Estimated by a model fitted to DFT

We ran ML-r²SCAN+rVV10 on cubic YZn(100)/rhombohedral BaNiF6(10-10) (remark: this method failed a lab check: work of separation) and found that its ideal work of separation is 6.8 J m⁻².
When tetragonal CoGa3(001)/tetragonal NbAs(101) is calculated with ML-r²SCAN+rVV10, the ideal work of separation is 2.6 J m⁻².
When paraelectric BaAl2O4(0001)/rosiaite-type PbSb2O6(11-20) is calculated with ML-r²SCAN+rVV10, the ideal work of separation is 2 J m⁻².
When rhombohedral Ni3C(11-23)/monoclinic ScTaO4(010) is calculated with ML-r²SCAN+rVV10 (remark: this method failed a lab check: work of separation), the ideal work of separation is 1.1 J m⁻².